Estimates for ideal, clean interfaces

Crystal	Method	Remark	Work of separation [J/m²]
P63/mmc BaAgP(0001) on F-43m CdTe(111)B	ML-r2SCAN+rVV10	-	1.09
Pt (111) (Fm3̄m)/GeS (100) (Pnma) stack	ML-r2SCAN+rVV10	this method failed a lab check: work of separation	1.75